{"formula": "Cd2Si3Se6S2", "sg": "P2", "xc": "ML-HSE06", "predicted band gap [eV]": 2.97}
{"formula": "AuScTe2", "sg": "Amm2", "xc": "ML-r2SCAN+rVV10", "predicted band gap [eV]": 0.00}